Machine-learning estimates, not calculations

{"compound": "cubic GaAs", "system": "In on the Ga site neighboring Si on the As site (In_Ga–Si_As)", "method": "estimated HSE06", "pair binding energy (In_Ga× + Si_As′ -> (In_Ga–Si_As)′, isolated defects minus complex) [eV]": -0.04}
{"compound": "monoclinic HfO2", "space_group": "P21/c", "system": "As on Hf's site next to interstitial F", "method": "surrogate HSE06", "pair binding energy (As_Hf• + F_i× -> (As_Hf–F_i)•, isolated defects minus complex) [eV]": 0.3}
{"compound": "diamond cubic Si", "system": "interstitial Cr atom neighboring an interstitial Na atom (Cr_i–Na_i)", "method": "ML-HSE06", "pair binding energy (Cr_i× + Na_i• -> (Cr_i–Na_i)•, isolated defects minus complex) [eV]": 0.3}
{"compound": "2H-AlN", "system": "Hf on the Al site neighboring Mn on the Al site (Hf_Al–Mn_Al)", "method": "estimated HSE06", "pair binding energy (Hf_Al× + Mn_Al′ -> (Hf_Al–Mn_Al)′, isolated defects minus complex) [eV]": 0.55}
{"compound": "β-Si3N4", "space_group": "P63/m, #176", "system": "Sr on the Si site neighboring an interstitial C atom (Sr_Si–C_i)", "method": "surrogate HSE06", "pair binding energy (Fermi level at the valence band maximum, isolated defects minus complex) [eV]": 1.2}
{"compound": "zinc-blende AlAs", "space_group": "F-43m, #216", "system": "Mn on the Al site neighboring Si on the Al site (Mn_Al–Si_Al)", "method": "ML-predicted HSE06", "pair binding energy (Mn_Al′ + Si_Al• -> (Mn_Al–Si_Al)×, isolated defects minus complex) [eV]": 0.42}
{"compound": "C-type Sc2O3", "system": "Sc vacancy defect neighboring an interstitial C atom (Vac_Sc–C_i)", "method": "estimated HSE06", "pair binding energy (Fermi level in the middle of the gap, isolated defects minus complex) [eV]": 4.83}
{"compound": "alpha-Al2O3", "space_group": "R-3c, #167", "system": "O vacancy defect neighboring a native Al interstitial (Vac_O–Al_i)", "method": "ML-predicted HSE06", "pair binding energy (neutral pair from neutral constituents, isolated defects minus complex) [eV]": 3.89}
{"compound": "quartz-type GeO2", "system": "Ca on the Ge site neighboring In on the Ge site (Ca_Ge–In_Ge)", "method": "ML-HSE06", "pair binding energy (Ca_Ge′ + In_Ge′ -> (Ca_Ge–In_Ge)′′, isolated defects minus complex) [eV]": -0.14}
{"compound": "wurtzite ZnO", "system": "Fe on the Zn site neighboring an interstitial Mn atom (Fe_Zn–Mn_i)", "method": "surrogate HSE06", "pair binding energy (Fe_Zn× + Mn_i× -> (Fe_Zn–Mn_i)×, isolated defects minus complex) [eV]": 0.61}
{"compound": "zinc-blende SiC", "system": "Cl on the C site neighboring P on the Si site (Cl_C–P_Si)", "method": "ML-estimated HSE06", "pair binding energy (Cl_C• + P_Si• + e⁻ -> (Cl_C–P_Si)•, isolated defects minus complex) [eV]": 0.79}
{"compound": "h-BN", "space_group": "P63/mmc", "system": "Sb on B's site next to Y on B's site", "method": "ML-estimated HSE06", "pair binding energy (Sb_B′′ + Y_B× -> (Sb_B–Y_B)′′, isolated defects minus complex) [eV]": 1.01}